Output of a DFT surrogate for materials that may not exist (not simulated directly):

ML-r²SCAN predicts that Mg2YPdO6 (P21/c, monoclinic) has a C44 of 67.6 GPa.

ML-r2SCAN+rVV10 gives Tl2PuSb2S6 (P-1) a ΔE to next CB (same spin) of 0.06 eV.

ML-r2SCAN+rVV10 predicts that a-(ZnO)0.802(Ga2O3)0.162(Al2O3)0.036 (remark: a learned potential made the glass) has a mean number of nearest neighbours around a cation of 4.22.

ML-r²SCAN predicts that YIrGe2 (Cmcm, orthorhombic) has a ZPVE of 27.2 meV per atom.

ML-r2SCAN shifted to the HSE06 gap predicts that Na2MnReF8 (I-42d, tetragonal) has a threshold energy for direct absorption of 1 per micrometer of 4.25 eV.

ML-r²SCAN gives SmMg4Ge2 (P42/mnm, tetragonal) an ε2 at 3 eV excluding the intraband (Drude) term of 16.9.

ML-r²SCAN predicts that the (100) surface of AgTa3O8 (P21/c, monoclinic) has an offset of occupied surface levels above the VB edge of 0.269 eV.

ML-r²SCAN gives a neutral indium vacancy defect in Ag2InBTe4 (I-4, tetragonal) (In-rich) a change in net magnetic moment of 0.92 μ_B.